Estimates from a network trained on simulations for real and hypothetical materials (not first-principles results)

[ML-r2SCAN] melt-quenched amorphous Te₀.₅₁Y₀.₄₉O₁.₇₅₅ (remark: a learned potential made the glass): static dielectric constant = 17
[ML-r2SCAN] melt-quenched amorphous SiZrBOxNy (Si:Zr:B = 77:18:5, O:N = 79:21) (remark: a learned potential made the glass): static dielectric constant = 6.6
[ML-r2SCAN] melt-quenched amorphous Y₀.₇₈Ti₀.₂₂O₁.₆₁ (remark: a learned potential made the glass): static dielectric constant = 20
[ML-r2SCAN] melt-quenched amorphous Si₀.₅₅Ti₀.₃₄Hf₀.₁₁O₂ (remark: a learned potential made the glass): static dielectric constant = 8
[ML-r2SCAN] a-Al₃₄Bi₃₈Ga₇Ge₂₁ (remark: a learned potential made the glass): static dielectric constant = 22
[ML-r2SCAN] melt-quenched amorphous SiLaBOxNy (Si:La:B = 64:31:5, O:N = 15:85) (remark: a learned potential made the glass): static dielectric constant = 15
[ML-r2SCAN] amorphous Sb31Ag30P39 (remark: a learned potential made the glass): static dielectric constant = 29
[ML-r2SCAN] melt-quenched amorphous La₀.₅₉Si₀.₄₁O₁.₇₀₅ (remark: a learned potential made the glass): static dielectric constant = 16